Estimates from a network trained on simulations for possibly hypothetical materials (not calculations)

According to ML-r²SCAN, the a-SiO$_{2}$/a-HfO$_{2}$ heterostructure with a ternary oxide interlayer of 75 cation% Lu and 25 cation% Eu (remark: a learned potential made the glass; this method failed a lab check; the HfO2 is largely crystalline) has a ΔV$_{T}$ of -0.302 V. According to ML-r²SCAN, the a-SiO$_{2}$/a-HfO$_{2}$ heterostructure with a ternary oxide interlayer of 75 cation% Ca and 25 cation% Mo (remark: a learned potential made the glass; this method failed a lab check; the HfO2 is largely crystalline) has a ΔV$_{T}$ of -0.673 V.